Learned estimates of DFT results for possibly hypothetical materials:

Q: What does ML-DFT-r2SCAN give for BiAlSiO5(011) (space group P21/c, monoclinic) (from the bulk band edges)?
A: The E_vac − E_VBM is 7.0 eV.

Task: estimate the ML-DFT-HSE06 result for the tellurium vacancy in GeRhTe (space group P21, monoclinic) (remark: further charges may be stable).
Answer: transition level ε(0/−) measured from the VBM 0.5 eV

Task: estimate the ML-DFT-HSE06 result for Ba3Al6P2O8F6 (space group P-1, triclinic).
Answer: estimated band gap Eg 2.6 eV

Q: What does ML-DFT-r2SCAN give for PmScSiO5 (space group P21/c, monoclinic)?
A: The ΔHf is -3.6 eV atom⁻¹.

Task: estimate the ML-r²SCAN+U result for Hf4Ta3Ti2Sn3O24 (space group P4/nmm).
Answer: ΔHf -3.1 eV atom⁻¹

Task: estimate the ML-DFT-r2SCAN result for the (010) face of nickel rhodium titanium oxide NiRh6TiO12 (space group P-1, triclinic).
Answer: E_vac − E_VBM 5.0 eV

Q: What does ML-DFT-r2SCAN give for the (001) face of zinc ruthenium fluoride ZnRuF7 (space group C2221, orthorhombic)?
A: The surface energy σ is 0.3 J m⁻².

Q: What does ML-HSE06 on a learned potential's paths give for S migration by the interstitial mechanism in Cd8Te7S (space group F-43m) (path: the easiest)?
A: The migration energy is 0.6 eV.

Q: What does ML-DFT-r2SCAN give for the (111) face of strontium lanthanum telluride Sr3La2Te6 (space group C2/m, monoclinic)?
A: The surface energy σ is 0.4 J m⁻².

Task: estimate the ML-r²SCAN+rVV10 result for TaCr3In6Se9S6 (space group P-1, triclinic).
Answer: ΔHf -0.8 eV atom⁻¹

Task: estimate the ML model of a dielectric-dependent hybrid with spin–orbit coupling result for the Ag0.5Na0.5NbO3/KSb0.25Nb0.75O3 heterojunction on KTa0.75Sb0.25O3(001) (remark: this method failed a lab check).
Answer: barrier height for electrons going from Na0.5Ag0.5NbO3 to KNb0.75Sb0.25O3 -0.1 eV

Q: What does ML-DFT-r2SCAN give for Dy2Ag2Ru7O21 (space group Pnma)?
A: The bulk modulus B0 is 182 GPa.